Estimated by a model fitted to DFT

Crystal  Functional  Remark  Work of separation [J/m²]
SrHg(111)/WC(11-20)  ML-estimated r²SCAN+rVV10  -  2.5
tetragonal MoO2(100)/Pd4S(110)  ML-estimated r²SCAN+rVV10  -  1.4
YB-terminated YB2(11−21)/TiN(001) interface  ML-estimated r²SCAN+rVV10  this method has passed no lab check, and failed one on pairs that react  1.7
Ta2GaC(0001)/hexagonal CdS(0001)B  ML-estimated r²SCAN+rVV10  this method failed a lab check: work of separation  3.2
rhombohedral InSe(0001)/LiZnN(100)  ML-estimated r²SCAN+rVV10  -  0.5
InSe(0001) (P-6m2)/Pb3O4(100)  ML-estimated r²SCAN+rVV10  -  0.3
SrPd2(100)/YGe3(010)  ML-estimated r²SCAN+rVV10  -  2.9
AuSn(0001)/HfSe2(0001)  ML-estimated r²SCAN+rVV10  this method failed a lab check: work of separation  0.6